Properties predicted by machine learning for possibly hypothetical materials (not simulated directly)

When V5Co (space group Cmmm) is calculated with ML-r2SCAN, the LSPR quality factor −ε′/ε″ (λ = 633 nm) is 0.1.
We ran ML-r2SCAN on monoclinic Li$_{4}$MnCu (space group C2/c) and found that its LSPR quality factor −ε′/ε″ (λ = 633 nm) is 1.4.
When orthorhombic Sc$_{2}$Pt$_{2}$Si (space group Immm) is calculated with ML-r2SCAN, the LSPR quality factor −ε′/ε″ (λ = 633 nm) is 0.1.
We ran ML-r2SCAN on cubic Mg$_{2}$AuGa (space group Fm$\bar{3}$m) and found that its LSPR quality factor −ε′/ε″ (λ = 633 nm) is 2.8.